Estimated by a model fitted to DFT

surrogate HSE06 gives an interstitial C atom directly beside one Li atom in place of a host Hf atom in polar orthorhombic HfO2 (remark: shallow levels aren't counted) a -3/-5 level, VBM-referenced of 4.58 eV.